| Compound | Symmetry | Method | Result |
|---|---|---|---|
| Zr-ended ZrB$_{2}$(0001)–In(101) interface | - | ML-r2SCAN+rVV10 | spacing 2.51 Å |
| Au-Al compound Au$_{2}$Al$_{5}$ | C2/c | ML-r²SCAN | elastic constant (C33) 174 GPa |
| indium chromium sulfide InCrS$_{3}$ | Cmc2$_{1}$ | ML-r2SCAN+rVV10 | hole density of states mass 1.80 m_e |
| VRh | Pm-3m | ML-r²SCAN | vibrational free energy (298 K) -23 meV/atom |
| BaCrCu$_{2}$Si$_{6}$O$_{15}$ | C2/m | ML-HSE06 | electronic polarisability 30.4 Å³ per formula unit |
| zinc iron cobalt germanide Zn$_{4}$Fe$_{8}$CoGe$_{3}$ | I$\bar{4}$3m | ML-r²SCAN | interband ε2 (2 eV) 18.5 |
| Ag-Zn-Sn compound Ag$_{6}$ZnSn | P$\bar{6}$m2 | ML-r²SCAN | unscreened plasma energy of free electrons 6.67 eV |
| Au-Pd-Al compound Au$_{2}$PdAl | I$\bar{4}$m2 | ML-r²SCAN | interband ε2 (0.75 eV) 31.4 |